Neural-network predictions for materials that may not exist

| formula | symmetry | theory | result |
|---|---|---|---|
| Zr2Li2Ag5 | C2/m | ML-r2SCAN, quasi-harmonic to first order | mean linear thermal expansion at 300 K by r2SCAN 17.7 10⁻⁶/K |
| Sm4MgIn6Al6 | Im-3m | ML-r2SCAN, quasi-harmonic to first order | mean linear thermal expansion at 300 K by r2SCAN 15.7 10⁻⁶/K |
| TlGaSe₂ | #15 | ML-DFT (r2SCAN) | mean linear thermal expansion at 300 K 21.7 ppm/K |
| Bi₂CuO₄ | #139 | ML-DFT (r2SCAN) | mean linear thermal expansion at 300 K 12.2 ppm/K |
| Ba3Zr2S7 | I-42d | ML-r2SCAN, quasi-harmonic to first order | mean linear thermal expansion at 300 K by r2SCAN 13.0 10⁻⁶/K |
| Cu₄PdO₅ | #84 | ML-r2SCAN, quasi-harmonic to first order | mean linear thermal expansion at 300 K by r2SCAN 5.4 10⁻⁶/K |
| YAl₃N₄ | #8 | ML-r2SCAN, quasi-harmonic to first order | mean linear thermal expansion at 300 K by r2SCAN 4.6 10⁻⁶/K |
| LaCo2Ge2 | I4/mmm | ML-DFT (r2SCAN) | mean linear thermal expansion at 300 K 11.0 ppm/K |